Properties predicted by machine learning (not calculations)

We ran ML-r2SCAN on orthorhombic NiPt₂Zr in Cmcm, No. 63 and found that its intrinsic resistivity at 300 K is 18 μΩ·cm.
When hexagonal As₄CaNa₆ in P6̄m2, No. 187 is calculated with ML-r2SCAN, the intrinsic resistivity at 300 K is 81 μΩ·cm.
When AgZr3S6 in R-3 is calculated with ML-r2SCAN, the intrinsic resistivity at 300 K is 111 μΩ·cm.
We ran ML-r2SCAN on tetragonal SiW₉ in P4/mmm, No. 123 and found that its intrinsic resistivity at 300 K is 18 μΩ·cm.
When ZrFeGa5 in P4/mmm is calculated with ML-r2SCAN, the intrinsic resistivity at 300 K is 26 μΩ·cm.
When La3Pt4 in R-3 is calculated with ML-r2SCAN, the intrinsic resistivity at 300 K is 74 μΩ·cm.
We ran ML-PBEsol on orthorhombic AlNi₅ in Cmmm, No. 65 and found that its intrinsic resistivity at 300 K is 6 μΩ·cm.
We ran ML-PBEsol on trigonal HfLi₂MgN₈Y₂Zr₃ in P3m1, No. 156 and found that its intrinsic resistivity at 300 K is 32 μΩ·cm.